Approximate values: calculated results with some random noise added.

Entry for Y on Hf's site next to interstitial H in HfSiO4 (I41/amd): approximate HSE06 binding energy (positive if they attract) (between neutral defects) = about 6.5 eV.
Going by approximate HSE06, the metastable transition level above valence band (-1/-2) for the O_As–Si_Ga pair in zincblende gallium monoarsenide (F4̄3m) (remark: O_As–Si_Ga(-2) has rearranged away from the named sites) should be 0.2 eV.
For the vacancy formation energy of Ni migration by the vacancy mechanism in Au (Fm-3m, fcc, on Au's site, paired with a vacancy of Au) (remark: 2 of the search's elastic bands or relaxations gave no result, which could hide a lower path), approximate r2SCAN yields 0.73 eV.
For Ca in the Mo matrix (T = 550 K), the approximate r2SCAN free energy of segregation to grain boundaries is about -1.60 eV.
Our approximate r2SCAN estimate of the segregation energy (from the interior of GaAs) for Mn replacing Al or Ga at the interface of Al₀.₅Ga₀.₅As grown on GaAs(001) (1.56×10¹⁴/cm²) is 0.01 eV.
For the hole barrier for GaN(0001̄) contacted by ScGa₂ (remark: this method failed its lab check), the approximate r2SCAN with HSE06 band edges value is about 2.94 eV.
Property: metastable transition level above valence band (+1/0); system: C on O's site next to Ge on Si's site in α-quartz SiO2 (P3221) (remark: C_O–Ge_Si can rearrange into a lower defect); approximate HSE06 value: about 2.9 eV.
Going by approximate r2SCAN, the upper bound on the migration barrier (within the (0 1 0) plane) for Sn migration by the interstitial mechanism in HfO2 (Pca21, polar orthorhombic, charge 0) should be 1.6 eV.
We report the approximate HSE06 + SOC electron barrier from the first layer into the second for Si0.96875Ge0.03125/Si0.78125Ge0.21875 on Si(110) as about 0.16 eV.
When Mn replacing Al or In at the interface of In₀.₅Al₀.₅As grown on InP(001) (1.43×10¹⁴/cm²) is treated with approximate HSE06, the partition energy (inside In0.5Al0.5As less inside InP) is about 0.0 eV.
Note that the approximate HSE06 binding energy (positive if they attract) (between neutral defects) for the Si_Hf–Si_Hf pair in ordered Hf₀.₅Zr₀.₅O₂ (Pc, ordered arrangement of the alloy atoms) is 0.93 eV.
With the approximate HSE06 functional, the segregation energy (from the interior of GaN) for Fe replacing Ga or In at the interface of In₀.₂₅Ga₀.₇₅N grown on GaN(0001) (2.85×10¹⁴/cm²) (remark: a nearly equal site gives another shift) works out to -0.07 eV.
The binding energy (positive if they attract) (Cl_Te(+1) + v_Cd(-2) → Cl_Te–v_Cd(-1)) for the Cl_Te–V_Cd pair in sphalerite-type cadmium(II) telluride, according to approximate r2SCAN, is 1.17 eV.
At the approximate HSE06 level, the migration barrier (within the (1 0 0) plane) for diffusion of interstitial Au in monoclinic zirconium(IV) oxide (P2₁/c, charge state -1) (remark: The r2SCAN search in 96 sites also met a path whose top is at only about 1.3 eV) is about 1.44 eV.
For the work of separation of Cmce CoGe2(201) on Pmmn Cu3Al(021), approximate r2SCAN+rVV10 yields 2.46 J/m².
The approximate HSE06 result for the binding energy (positive if they attract) (between neutral defects) of F on O's site next to a vacancy of Si in ZrSiO4 (I41/amd) (remark: F_O–v_Si can rearrange into a lower defect; v_Si(0) can rearrange into a lower defect; the host may rearrange around v_Si(0); v_Si can rearrange into a lower defect) is about 5.2 eV.
In this work, the work of separation for Fm-3m TiC(100) on P-6m2 NbN(10-10) at the approximate r2SCAN+rVV10 level is about 1.38 J/m².
